Properties predicted by machine learning (not calculations).

According to ML-DFT (r2SCAN), CaAuFe₂ (space group Cmcm) has a cohesive energy per atom of 3.79 eV per atom. According to ML-DFT (r2SCAN), CaY₃V₄SiSb₃ (space group P4/nmm) has a stiffness coefficient c33 of 119 GPa. At the ML-r²SCAN+rVV10 level, KTlSnSe₂ (space group C2/m) shows a cohesion energy calculated with SO coupling of 2.95 eV per atom. According to ML-DFT (r2SCAN), Rh8PtSn2 (space group Immm) has an interband contribution to ε2 at 3 eV of 14.6.